Surrogate-model predictions

crystal & space group & system & theory & remark & result \\
\hline
hexagonal La2O3 & - & vacancy-mediated C diffusion on the O sublattice, 2+ charge state & ML-r²SCAN & - & migration barrier 1.46 eV \\
fluorite-type CaF2 & - & S interstitial migration, 2- charge state & ML-predicted r²SCAN & - & migration barrier 1.04 eV \\
AlN & P63mc & Ag migration by the interstitial mechanism, wurtzite, charge +2 & ML-estimated r²SCAN & - & migration barrier 0.96 eV \\
4H-SiC & P6_3mc, no. 186 & B atom occupying a Si lattice site neighboring the N interstitial & surrogate HSE & shallow levels aren't counted & transition level above valence band (0/-1) 2.06 eV \\
h-BN & - & Lu atom occupying a B lattice site neighboring a Mo atom occupying a B lattice site & estimated HSE & shallow levels aren't counted & transition level above valence band (+2/+1) 1.3 eV \\
HfSiO4 & I4_1/amd, no. 141 & Hf vacancy neighboring an O vacancy & ML-estimated HSE & - & binding energy (positive if they attract) (between neutral defects) 6.15 eV \\
bixbyite In2O3 & Ia-3 & Ca on In's site next to Ge on In's site & surrogate HSE & - & binding energy (positive if they attract) (Ca_In(-1) + Ge_In(+1) → Ca_In–Ge_In(0)) 0.55 eV \\
wurtzite GaN & P63mc & B on Ga's site next to interstitial O & surrogate HSE & shallow levels aren't counted & transition level above valence band (+1/0) 0.62 eV \\
cubic Sc2O3 & Ia-3 & Te on O's site next to a vacancy of Sc & surrogate HSE & shallow levels aren't counted & transition level above valence band (-1/-3) 3.23 eV \\
fcc Au & - & vacancy-mediated As diffusion on the Au sublattice & estimated r²SCAN & - & migration barrier 0.25 eV \\
monoclinic Ga2O3 & - & Si atom occupying a Ga lattice site neighboring the F interstitial & ML-HSE & - & binding energy (positive if they attract) (Si_Ga(+1) + F_i(0) → Si_Ga–F_i(+1)) -0.04 eV \\
rhombohedral LaAlO3 & - & Ta interstitial migration, neutral charge state & ML-r²SCAN & - & migration barrier 1.94 eV \\
InGaZnO4 & P2/m, no. 10 & B atom occupying a Ga lattice site neighboring a Na atom occupying a Zn lattice site, chemically ordered alloy & surrogate HSE & shallow levels aren't counted & transition level above valence band (+1/0) 0.32 eV \\
ceria (CeO2) & Fm-3m, no. 225 & As atom occupying an O lattice site neighboring a B atom occupying a Ce lattice site & ML-HSE & shallow levels aren't counted & transition level below conduction band (+7/+6) 3.38 eV \\
tungstenite (WS2) & P6_3/mmc, no. 194 & Cu atom occupying a W lattice site neighboring the Cl interstitial & estimated HSE & shallow levels aren't counted & transition level above valence band (0/-1) 0.34 eV \\
α-Al2O3 & - & Fe atom occupying an Al lattice site neighboring an I atom occupying an O lattice site & surrogate HSE & - & binding energy (positive if they attract) (Fermi level at the conduction band's bottom) 1.13 eV \\
HfZrO4 & Pc, no. 7 & Sr atom occupying a Hf lattice site neighboring a Zr vacancy, chemically ordered alloy & ML-predicted HSE & shallow levels aren't counted & transition level above valence band (-4/-6) 2.51 eV \\
monoclinic HfO2 & - & Nb atom occupying a Hf lattice site neighboring the F interstitial & surrogate HSE & - & binding energy (positive if they attract) (Nb_Hf(+1) + F_i(0) → Nb_Hf–F_i(+1)) -0.02 eV \\
baddeleyite (ZrO2) & - & W atom occupying a Zr lattice site neighboring the K interstitial & estimated HSE & shallow levels aren't counted & transition level above valence band (+3/+2) 2.81 eV \\
orthorhombic Si2N2O & - & Mn interstitial migration, 2+ charge state & ML-predicted HSE & - & migration barrier 0.45 eV \\
GaSb & F-43m & Au migration by the interstitial mechanism, zinc-blende, charge +1 & surrogate HSE & - & migration barrier 0.33 eV \\
3C-GaP & - & C interstitial neighboring the F interstitial & estimated HSE & - & binding energy (positive if they attract) (C_i(-2) + F_i(-1) → C_i–F_i(-3)) -0.14 eV \\
fluorite-type CoSi2 & - & vacancy-mediated Ga diffusion on the Si sublattice & estimated r²SCAN & - & migration barrier 1.95 eV \\
zinc-blende GaAs & - & Mg interstitial migration, neutral charge state & ML-predicted r²SCAN & - & migration barrier 1.25 eV \\
alpha-quartz SiO2 & P3_221, no. 154 & Br atom occupying an O lattice site neighboring a C atom occupying a Si lattice site & ML-estimated HSE & - & binding energy (positive if they attract) (Br_O(-1) + C_Si(0) → Br_O–C_Si(-1)) 1.87 eV \\
CuAu-type InGaAs2 & - & Se atom occupying an As lattice site neighboring a Te atom occupying an As lattice site, chemically ordered alloy & surrogate HSE & - & binding energy (positive if they attract) (Se_As(+1) + Te_As(+1) → Se_As–Te_As(+2)) -0.29 eV \\
antiferrodistortive SrTiO3 & - & Si atom occupying a Ti lattice site neighboring antisite Sr on the O sublattice & ML-estimated HSE & - & binding energy (positive if they attract) (Fermi level at the host's own trapped hole's level) 0.96 eV \\
beta-Si3N4 & P6_3/m, no. 176 & Sr atom occupying a Si lattice site neighboring the Cr interstitial & ML-estimated HSE & - & binding energy (positive if they attract) (Sr_Si(0) + Cr_i(+2) → Sr_Si–Cr_i(+2)) 2.23 eV \\
diamond (C) & - & Be interstitial neighboring the F interstitial & estimated HSE & shallow levels aren't counted & transition level above valence band (0/-1) 4.61 eV \\
diamond-cubic Ge & Fd-3m, no. 227 & Li interstitial neighboring the Na interstitial & surrogate HSE & shallow levels aren't counted & transition level above valence band (+2/0) 0.62 eV \\
cubic Y2O3 & Ia-3 & Ca on Y's site next to Li on Y's site & ML-predicted HSE & shallow levels aren't counted & transition level above valence band (+1/0) 0.71 eV \\
c-Si & - & substitutional N dopant neighboring the vanadium interstitial & ML-HSE & - & binding energy (positive if they attract) (N_Si(0) + vanadium_i(+1) → N_Si–vanadium_i(+1)) 1.89 eV \\